Estimates, from a fitted model

# ML-estimated band gap [eV]; ML-estimated melting point [K]; ML-estimated bulk modulus [GPa]; ML-estimated average volume per atom [Å³]
O₈Sr₂V₂Zn is 3.31 1550 80 14.13
Sn₀.₉₆Ga₀.₀₄Te is 0.26 973 37.1 31.6
EuCu2GeTe4 is 1.02 1010 39.5 27.8
AgRhS₂ is 1.09 1349 87 18.29
HgLa₆S₁₀ is 2.46 1772 73 24.2
Rb2KTmI6 is 3.77 894 11.5 45.8
Rb4Hf3Se14 is 1.92 1099 22.7 29.7
EuGeRb₂Se₄ is 2.04 1160 22.5 31.7
BAs0.7P0.3 is 1.90 2083 156 12.97
PdS₃Si is 2.04 1089 26.2 21.0
CaPSe₂.₉O₀.₁ is 2.72 1106 37.4 24.7
AgGa₀.₉₆In₀.₀₄S₂ is 2.64 1236 65 21.4
Al2In0.9Ga0.1Sb3 is 1.25 1024 53 30.3
AgB₂In₃Rb₂S₉ is 2.54 979 29.9 24.5
AuSbSe4 is 0.89 788 26.9 26.0
Sr2SnO2Cu2Se2 is 1.75 1349 61 18.48